# Learned estimates of DFT results for possibly hypothetical materials (not calculations)

We ran ML-HSE06 hybrid DFT on TlBr3 [C2/m] and found that its reflectance R (hν < Eg) is 0.124.

We ran ML-HSE06 hybrid DFT on FrLiS6TeZr3 [#11] and found that its reflectance R (hν < Eg) is 0.190.

We ran ML-r2SCAN meta-GGA on Nb2O11Sb4 [#2] and found that its reflectance R (hν < Eg) is 0.158.

When Nd2O2Te (neodymium oxytelluride) [#139] is calculated with ML-HSE06 hybrid DFT, the reflectance R (hν < Eg) is 0.180.